{"formula": "Tl in Cu at 450 K", "xc": "ML-r²SCAN", "free energy of segregation to grain boundaries [eV]": -0.76}
{"formula": "nickel containing dissolved indium at 400 kelvin", "xc": "ML-r²SCAN", "free energy of segregation to grain boundaries [eV]": -0.74}
{"formula": "tantalum containing dissolved fluorine at 700 kelvin", "xc": "ML-r²SCAN", "free energy of segregation to grain boundaries [eV]": -1.40}
{"formula": "copper containing dissolved iron at 600 kelvin", "xc": "ML-r²SCAN", "free energy of segregation to grain boundaries [eV]": -0.15}